Machine-learning estimates, not calculations

- film of δ-Ni2Si(001) on SnSe(100) (Pnma): estimated r²SCAN+rVV10 (remark: this method failed a lab check: work of separation) work of separation 1.34 J/m²
- film of hexagonal CdSe(0001)A on zinc-blende AlSb(111)B: estimated r²SCAN+rVV10 work of separation 1.61 J/m²
- film of hexagonal Cd(0001) on monoclinic CuAl(10-1): estimated r²SCAN+rVV10 work of separation 1.61 J/m²
- film of monoclinic BiVO4(11-1) on hexagonal GaN(10-10): estimated r²SCAN+rVV10 work of separation 1.03 J/m²
- film of hexagonal Ru2B3(10-12) on orthorhombic Mo2C(101): estimated r²SCAN+rVV10 work of separation 4.75 J/m²
- P6222 TaGe2(0001) on P-3m1 HfSe2(0001): estimated r²SCAN+rVV10 (remark: this method failed a lab check: work of separation) work of separation 0.68 J/m²
- film of orthorhombic Pd3Te2(010) on perovskite KMgH3(100): estimated r²SCAN+rVV10 (remark: this method failed a lab check: work of separation) work of separation 0.82 J/m²
- film of hexagonal NbN(10-10) on cubic LaMg(111): estimated r²SCAN+rVV10 work of separation 2.36 J/m²
- film of hexagonal Be(10-10) on rhombohedral AlF3(01-12): estimated r²SCAN+rVV10 (remark: this method failed a lab check: work of separation) work of separation 0.72 J/m²
- film of tetragonal TiGa3(112) on cubic Cu3VS4(100): estimated r²SCAN+rVV10 (remark: this method failed a lab check: work of separation) work of separation 1.46 J/m²
- Fd-3m Lu2Ti2O7(100) on Fm-3m SrO(100): estimated r²SCAN+rVV10 work of separation 1.4 J/m²
- film of trigonal TiSe2(0001) on rhombohedral HgIn(01-12): estimated r²SCAN+rVV10 work of separation 0.63 J/m²
- Pm-3m ZrIr3(111) on Fm-3m CoSi2(111): estimated r²SCAN+rVV10 work of separation 4.21 J/m²
- film of hexagonal Ru(0001) on tetragonal PdHg(111): estimated r²SCAN+rVV10 work of separation 3.08 J/m²
- film of tetragonal Zr5Te4(110) on hexagonal CaP(10-10): estimated r²SCAN+rVV10 (remark: this method failed a lab check: work of separation) work of separation 1.58 J/m²
- film of hexagonal GaN(10-10) on zircon-type NbBO4(110): estimated r²SCAN+rVV10 work of separation 0.93 J/m²
- orthorhombic perovskite-structured YAlO3(100)–Ca(111) interface: estimated r²SCAN+rVV10 (remark: this method failed a lab check: a work of adhesion's change between two substrates) work of separation 1.17 J/m²
- film of α-Pa(101) on hexagonal NiSb(10-10): estimated r²SCAN+rVV10 work of separation 2.98 J/m²
- film of trigonal MgO2H2(0001) on rhombohedral AgScO2(0001): estimated r²SCAN+rVV10 work of separation 0.76 J/m²
- film of cubic LaPt2(100) on cubic PbS(100): estimated r²SCAN+rVV10 (remark: this method failed a lab check: work of separation) work of separation 1.45 J/m²
- film of monoclinic NbSb2(10-1) on trigonal Ac2O3(0001): estimated r²SCAN+rVV10 (remark: this method failed a lab check: work of separation) work of separation 0.95 J/m²
- film of cubic TmAu(110) on cubic SrHg(110): estimated r²SCAN+rVV10 work of separation 1.58 J/m²
- Imma BaAg2(121) on Fm-3m DyH2(111): estimated r²SCAN+rVV10 work of separation 1.17 J/m²
- film of orthorhombic YSi(111) on monoclinic Al2O3(100): estimated r²SCAN+rVV10 (remark: this method failed a lab check: work of separation) work of separation 0.59 J/m²